Here we consider Cu3SCl4, which has an ML-estimated melting temperature of 590 K.